# Approximate values from a learned model for materials that may not exist (not first-principles results)

formula  symmetry  system  theory  remark  result
Mg2HgCdS4  I-4  Hg vacancy, in the growth that favours it most  ML-r2SCAN with HSE06 band edges  further charges may be stable  energy of defect formation with the Fermi level at the gap centre 2.3 eV
CaF6Sn2  P-1, No. 2  La incorporated on the Ca sublattice (LaCa), under the most favorable growth conditions for the defect  ML-r2SCAN+rVV10 with HSE06 band edges  further charges may be stable  energy of defect formation with the Fermi level at the gap centre 0.4 eV
Cd3Se4Zn  P-43m, No. 215  Li incorporated on the Cd sublattice (LiCd), under the most favorable growth conditions for the defect  ML-r2SCAN+rVV10 with HSE06 band edges  further charges may be stable  energy of defect formation with the Fermi level at the gap centre 0.3 eV
AgCuF6Zn  P-31c, No. 163  antisite F on the Ag sublattice (FAg), under the most favorable growth conditions for the defect  ML-r2SCAN with HSE06 band edges  further charges may be stable  energy of defect formation with the Fermi level at the gap centre 1.3 eV
InS6Sc3  C2/c, No. 15  antisite Sc on the In sublattice (ScIn), under the most favorable growth conditions for the defect  ML-r2SCAN with HSE06 band edges  further charges may be stable  energy of defect formation with the Fermi level at the gap centre -0.1 eV
Ca3Mg2V3O12F  Cc  F on O's site, in the growth that favours it most  ML-r2SCAN with HSE06 band edges  further charges may be stable  energy of defect formation with the Fermi level at the gap centre 0.1 eV
BaGeO6Te  P-6c2, No. 188  La incorporated on the Ba sublattice (LaBa), under the most favorable growth conditions for the defect  ML-r2SCAN with HSE06 band edges  further charges may be stable  energy of defect formation with the Fermi level at the gap centre -0.2 eV
BiInS3  P2_1/m, No. 11  Co incorporated on the In sublattice (CoIn), under the most favorable growth conditions for the defect  ML-r2SCAN+rVV10 with HSE06 band edges  further charges may be stable  energy of defect formation with the Fermi level at the gap centre 1.0 eV
GaMg2N4P  Pmn2_1, No. 31  Fe incorporated on the Ga sublattice (FeGa), under the most favorable growth conditions for the defect  ML-r2SCAN with HSE06 band edges  further charges may be stable  energy of defect formation with the Fermi level at the gap centre 0.8 eV
ZnP4  P41212  Ge on P's site, in the growth that favours it most  ML-r2SCAN with HSE06 band edges  further charges may be stable  energy of defect formation with the Fermi level at the gap centre 0.4 eV
GaIr2Nb2Sb  I-42d, No. 122  Ge incorporated on the Sb sublattice (GeSb), under the most favorable growth conditions for the defect  ML-r2SCAN with HSE06 band edges  further charges may be stable  energy of defect formation with the Fermi level at the gap centre 0.2 eV
PtSnTi  F-43m, No. 216  H interstitial defect (H_i)  an ML model of the study of a defect (r2SCAN, against HSE06's band edges)  further charges may be stable  defect formation energy at mid-gap under the most favorable growth conditions 1.6 eV